* GaN with an Y0.7Nd0.3O1.5 overlayer: ML-r²SCAN with hybrid band edges (remark: a learned potential made the glass; this method failed a lab check; 4f levels left out) ΔEc (insulator minus the semiconductor) 1.4 eV
* amorphous Ta0.7Zr0.3O2.35 on 4H-SiC: ML-r²SCAN with hybrid band edges (remark: a learned potential made the glass; this method failed a lab check) ΔEc (insulator minus the semiconductor) 0.3 eV
* amorphous Nb0.8Ti0.2O1.46N0.63 on 4H-SiC: ML-r²SCAN with hybrid band edges (remark: a learned potential made the glass; this method failed a lab check) ΔEc (insulator minus the semiconductor) -0.8 eV
* 1L MoTe2 with an Al0.8Zr0.2O1.6 overlayer: ML-r²SCAN with hybrid band edges (remark: a learned potential made the glass; this method failed a lab check) ΔEc (insulator minus the semiconductor) 1.7 eV
* 3C-SiC with a Nb0.6Si0.4O2.3 overlayer: ML-r²SCAN with hybrid band edges (remark: a learned potential made the glass; this method failed a lab check) ΔEc (insulator minus the semiconductor) 1.1 eV
* amorphous B0.7Sr0.3O1.35 on Si: ML-r²SCAN with hybrid band edges (remark: a learned potential made the glass; this method failed a lab check) ΔEc (insulator minus the semiconductor) 2.3 eV
* amorphous Tb2Hf2O7 on 4H-SiC: ML-r²SCAN with hybrid band edges (remark: a learned potential made the glass; this method failed a lab check; 4f levels left out) ΔEc (insulator minus the semiconductor) 0.4 eV
* 1L MoS2 with a Nb0.9Hf0.1O2.45 overlayer: ML-r²SCAN with hybrid band edges (remark: a learned potential made the glass; this method failed a lab check) ΔEc (insulator minus the semiconductor) 0.5 eV
* amorphous Al0.7Tm0.3O1.29N0.14 on 4H-SiC: ML-r²SCAN with hybrid band edges (remark: a learned potential made the glass; this method failed a lab check; 4f levels left out) ΔEc (insulator minus the semiconductor) 0.7 eV
* GaN with a Nd0.8Lu0.2O1.5 overlayer: ML-r²SCAN with hybrid band edges (remark: a learned potential made the glass; this method failed a lab check; 4f levels left out) ΔEc (insulator minus the semiconductor) 1.4 eV
* amorphous Ge0.6Al0.4Te1.1N0.47 on 4H-SiC: ML-r²SCAN with hybrid band edges (remark: a learned potential made the glass; this method failed a lab check) ΔEc (insulator minus the semiconductor) 0.2 eV
* 4H-SiC with an ErPO4 overlayer: ML-r²SCAN with hybrid band edges (remark: a learned potential made the glass; this method failed a lab check; 4f levels left out) ΔEc (insulator minus the semiconductor) 2.7 eV